Estimates, from a fitted model

ML-estimated highest optical mode frequency [cm⁻¹]:
strontium bismuth tantalum oxide (SrBi6Ta4O20): 880
Hg0.96Cd0.04Te: 140
SmSbO4: 750
Rb2Sr(CO3)2: 1400
AgTeSb: 170
CaSiAs2O8: 1000
zinc nitride (ZnN2): 1700
rubidium rhenium mercury oxide (Rb5Re3HgO14): 980
Ca0.05Sr0.95RuO3: 660
Ti3Hg3GeSe11: 340
CrTeCl: 310
Ga3SbAs2: 260
rubidium ruthenium bromide (Rb3RuBr6): 230
Ag4TeS5: 310
tetragonal thallium platinum bromide (Tl2PtBr4) (P4/mmm, no. 123): 210
BaH4Pb2(ClO2)2: 2500
KHfICl4: 340
Na14I5N3O18: 1000
Cu2Ni2H12N2O15: 3400
Pr2SiN2O2: 970
cesium yttrium fluoride (CsYF4): 440
Cu3SeS3Cl: 390
magnesium chromium aluminum oxide (Mg0.994Cr3.6Al0.003O2.401): 510
CuCClN: 2000
orthorhombic magnesium platinum sulfide (Mg2PtS4) (Cmmm, no. 65): 400
europium scandium gallium oxide (EuSc3Ga4O12): 750
cobalt carbide (CoC8): 1500
neodymium europium oxide (NdEuO3): 550
strontium erbium iron oxide (Sr2ErFeO5): 690
Eu3CrS6: 350
H3FeO3: 3300
CuSe2Br: 220